| Crystal | Symmetry | Method | Mean electron mass [electron masses] |
|---|---|---|---|
| Cs3KAu2Bi2 | Pm, no. 6 | ML-r2SCAN+rVV10 | 0.38 |
| KTlBr4 | Cmcm | ML-r2SCAN+rVV10 | 0.54 |
| KInI2Br2 | P2/m | ML-r2SCAN+rVV10 | 0.70 |
| Tl3Fe2Cl9 | P-3m1 | ML-r2SCAN+U+rVV10 | 4.7 |
| Cs7Ba2NpMn2Se10 | C2/m, no. 12 | ML-r2SCAN+rVV10 | 10.0 |
| TlLuS2 | R-3m, no. 166 | ML-r2SCAN+rVV10 | 0.82 |
| PbHg3SrNi4Sn3O16 | P1, no. 1 | ML-HSE06 with spin-orbit coupling where it matters, over all directions | 0.30 |
| RbTlPbBr6 | P312 | ML-r2SCAN+rVV10 | 1.21 |
| Cs2Li2PuSe2O8 | P2_1, no. 4 | ML-r2SCAN | 38 |
| Cs2AgYI6 | Fm-3m, no. 225 | ML-r2SCAN+rVV10 | 0.94 |
| C8H2I3NO4Pb | P3_1, no. 144 | ML-r2SCAN+rVV10 | 2.77 |
| V3O4F2 | Fddd, no. 70 | ML-r2SCAN+U | 2.9 |